These calculated values have been blurred a little, so none is exact

formula & symmetry & system & method & remark & result \\
\hline
zinc-blende SiGe & F-43m & single Ge vacancy and the H interstitial on neighbouring sites, an ordered alloy & approximate HSE06 & v_Ge–H_i(0) can rearrange into a lower defect; v_Ge(0) can rearrange into a lower defect & binding energy (positive if they attract) (between neutral defects) 2.22 eV \\
α-CaF2 & - & O_F-V_F pair & approximate HSE06 & - & complex binding energy, O_F(-1) + v_F(+1) → O_F–v_F(0) 0.85 eV \\
Hf0.5Zr0.5O2 in hafnia's polar orthorhombic form, with Hf and Zr in alternate (001) planes & - & N_O-Ta_Hf pair & approximate HSE06 & - & complex binding energy for total charge -1 -0.13 eV \\
monoclinic ZrO2 & P21/c & Al occupying one Zr site and one Y atom in place of a host Zr atom side by side & approximate HSE06 & the host may rearrange around Al_Zr–Y_Zr(0); the host may rearrange around Al_Zr(+1) & binding energy (attraction positive) for Al_Zr(+1) + Y_Zr(-1) → Al_Zr–Y_Zr(0) 2.07 eV \\
2H-MoS2 & - & substitutional O on the S site as a nearest neighbour of Ta on the Mo sublattice & approximate HSE06 & - & binding energy (positive if they attract) (between neutral defects) 0.13 eV \\
tetragonal SrTiO3 & - & one H atom in an interstitial position with a vacant Sr site as its nearest neighbour & approximate HSE06 & sensitive to the host's soft mode; the perfect host can distort, which the reference lacks & binding energy (positive if they attract) (Fermi level at mid-gap) 0.85 eV \\
silicon & - & Sn in place of one Si atom next to an extra, interstitial H atom & approximate HSE06 & - & binding energy for Sn_Si(0) + H_i(+1) → Sn_Si–H_i(+1) 0.71 eV \\
4H-SiC & - & V_C-V_C pair & approximate HSE06 & - & binding energy (positive if they attract) (between neutral defects) 1.94 eV \\
wurtzite GaN & P63mc & Al on Ga's site next to In on Ga's site & approximate HSE06 & - & defect-pair binding energy for Al_Ga(0) + In_Ga(0) → Al_Ga–In_Ga(0) 0.47 eV \\
monoclinic HfO2 & - & strontium replacing a hafnium atom next to strontium on the hafnium site & approximate HSE06 & the host may rearrange around Sr_Hf–Sr_Hf(-2); the host may rearrange around Sr_Hf(0) & charge-conserving binding energy for Sr_Hf(-2) + Sr_Hf(0) → Sr_Hf–Sr_Hf(-2) 1.04 eV \\
bixbyite Y2O3 & - & Ge at an Y site next to a N atom occupying an O site & approximate HSE06 & - & pair binding energy at total charge +3 0.64 eV \\
wurtzite AlN & P63mc & Be on Al's site next to Ga on Al's site & approximate HSE06 & - & binding energy for Be_Al(0) + Ga_Al(0) → Be_Al–Ga_Al(0) 0.42 eV \\
bulk 2H-WS2 & - & O_S-O_S complex & approximate HSE06 & - & pair binding energy for a Fermi level at the conduction band's bottom -0.07 eV \\
α-quartz SiO2 & - & first-neighbour pair formed by an extra K atom between lattice sites and Ga on the Si sublattice & approximate HSE06 & - & binding energy (positive if they attract) (Fermi level at mid-gap) 0.97 eV \\
wurtzite BeO & P63mc & vacancy of O next to a vacancy of O & approximate HSE06 & v_O–v_O(+4) may not be converged & defect-pair binding energy for v_O(+2) + v_O(+2) → v_O–v_O(+4) -2.77 eV \\
β-Si3N4 & - & complex of B at a Si site and C in place of one N atom & approximate HSE06 & - & binding energy (attraction positive) for B_Si(0) + C_N(+1) + h⁺ → B_Si–C_N(+2) 1.01 eV \\
alpha-Ge & - & single As atom replacing Ge directly beside the Si_Ge substitutional defect & approximate HSE06 & - & Fermi-level-dependent binding energy at the conduction band's bottom 0.08 eV \\
alpha-Al2O3 & R-3c & C on Al's site next to N on O's site & approximate HSE06 & C_Al–N_O(-4) has rearranged away from the named sites; C_Al–N_O(-4) may not be converged; the host may rearrange around C_Al–N_O(-4); the host may rearrange around C_Al(-3) & binding energy of the -4 complex -0.3 eV \\
c-In2O3 & - & Mo on In's site next to Zr on In's site & approximate HSE06 & - & binding energy (positive if they attract) (Mo_In(+3) + Zr_In(+1) → Mo_In–Zr_In(+4)) -1.02 eV \\
litharge-type SnO & - & H_i-H_i pair & approximate HSE06 & - & binding energy (attraction positive) for H_i(+1) + H_i(+1) → H_i–H_i(+2) -0.14 eV \\
anatase TiO2 & - & N_O substitution beside a Mg_Ti substitution & approximate HSE06 & - & binding energy for Mg_Ti(-2) + N_O(+4) → Mg_Ti–N_O(+2) 0.7 eV \\
wurtzite ZnO & - & In_Zn-S_O complex & approximate HSE06 & - & neutral binding energy 0.1 eV \\
rutile GeO2 & - & Sb on Ge's site next to a vacancy of Ge & approximate HSE06 & the host may rearrange around Sb_Ge–v_Ge(+3); a lower state of Sb_Ge–v_Ge(+3) may be missing; v_Ge(0) can rearrange into a lower defect; the host may rearrange around v_Ge(0); v_Ge can rearrange into a lower defect & defect-pair binding energy for Sb_Ge(+1) + v_Ge(0) + 2 h⁺ → Sb_Ge–v_Ge(+3) 1.7 eV \\
C & Fd-3m & P on C's site next to interstitial H & approximate HSE06 & P_C–H_i(+2) is lower with its parts further apart & binding energy for P_C(+1) + H_i(+1) → P_C–H_i(+2) -1.12 eV \\
zinc-blende GaSb & - & Sb monovacancy paired with a single Ga atom replacing Sb at nearest-neighbour distance & approximate HSE06 & Ga_Sb–v_Sb can rearrange into a lower defect; v_Sb can rearrange into a lower defect & binding energy (attraction positive) for Ga_Sb(-2) + v_Sb(+1) → Ga_Sb–v_Sb(-1) 0.44 eV \\